These calculated values have been blurred a little, so none is exact

approximate HSE06 run on monoclinic HfO2 (P21/c), F on O's site next to Si on Hf's site finished: binding energy of the +1 complex = 0.61 eV